However they are worded, all statements below give machine-learned estimates of the named method's results, not calculations or measurements. Some random noise has been added.

Our ML-estimated HSE06 estimate of the defect-pair binding energy (all species neutral, positive for attraction) for the Mo_i defect and the As-on-O substitution in adjacent positions in the bixbyite Y2O3 lattice is 4.0 eV.
We consider the Ag(111)-on-anti-rutile-type Ti2N(101) interface carrying S at 5.3 atoms per nm² (remark: not checked against measurements), for which the ML-estimated r2SCAN relaxed work of separation (impurity left on the energetically preferred surface) is 0.44 J/m².
The predicted segregation energy (best interface site versus semiconductor bulk, negative values favour pile-up) for the H_i defect located at the Si(001)/Nb (bcc) boundary (remark: an idealized interface), using ML-estimated r2SCAN, is about -1.7 eV.
With the ML-estimated HSE06 functional, the interstitial-to-cluster binding energy for a vacancy whose nearest neighbours include three Sb in Si (Fd-3m) with an extra Zr atom between lattice sites attached (remark: all defects neutral) works out to 1.85 eV.
Based on ML-estimated r2SCAN, the segregation energy (minimum dopant energy over interface sites minus its energy within the semiconductor) for an interface between Cr (bcc) and SiGe(001) containing substitutional Te on the Si site (remark: an idealized interface) is estimated at -1.50 eV.
